crystal	symmetry	theory	remark	predicted band gap [eV]
Na3TiCu3S5	P-43m	ML-DD-r2SCANH with spin-orbit coupling	-	3.21
orthorhombic Rb2ZnSi2O6	C2221	ML-HSE06	-	5.69
rhombohedral SiPbO3	R-3	ML-HSE06	-	3.88
Al2W3O12	P4/m	ML-HSE06	-	5.77
tetragonal BaU5As6O24	P4/n	ML-HSE06	-	3.19
triclinic Pt8Zn3In4PF28	P-1	ML-HSE06	-	0.26
orthorhombic Ba2BiInTe5	Cmc21	ML-HSE06	-	1.37
orthorhombic Ca2ErSiI3O13	Pca21	ML-HSE06	4f levels left out	4.62